Machine-learning estimates, not calculations

Formula; Case; Method; Complex binding energy, As_O(+2) + Y_Hf(-1) → As_O–Y_Hf(+1) [eV]
monoclinic HfO2; nearest-neighbor pair of an Y atom occupying a Hf site and As substituting for O; estimated HSE06; 0.77